- AgNbO3/KTa0.25Sb0.75O3 on Y0.5Bi0.5ScO3(001): an ML model of a dielectric-dependent hybrid with spin–orbit coupling (remark: this method failed a lab check) VBO (AgNbO3 relative to KTa0.25Sb0.75O3) 1.17 eV
- CrSnSO6 in P-31c: ML-r2SCAN+U (remark: without LO-TO splitting) top zone-centre optical mode 905 cm^-1
- K2UZnPbSe6 in P1, #1: ML-r2SCAN+rVV10 predicted band gap 0.76 eV
- MnRu2O4 (110) in I41/a, #88, from the bulk band edges: ML-HSE06 ionization potential 5.34 eV
- RbAuI2Cl in Cmme, #67: ML-r2SCAN+rVV10 predicted band gap 0.37 eV
- HfPdSi (210) in Pnma, #62: ML-r²SCAN r2SCAN-calculated adsorption energy E_ads for NH3 -1.37 eV
- Ca2SnTe4 in P-42m, #111: ML-r2SCAN+rVV10 electron effective mass m* 0.37 m0
- Ta2O5(100) covered by BeF2(10-10): ML-r2SCAN+rVV10 (remark: this method failed a lab check) interface separation energy 1.68 J/m2